compound & symmetry & theory & ħω_p (max) [eV] \\
\hline
ZnIrCu$_{5}$ & P4/mmm, No. 123 & ML-DFT-r2SCAN & 5.86 \\
La$_{4}$S$_{2}$Sn$_{5}$ & C2/m, No. 12 & ML-DFT-r2SCAN & 2.94 \\
LaHfNb10Ga6 & Imm2 & ML-DFT-r2SCAN & 3.25 \\
SrScAgGa$_{2}$ & I-4m2, No. 119 & ML-DFT-r2SCAN & 3.79 \\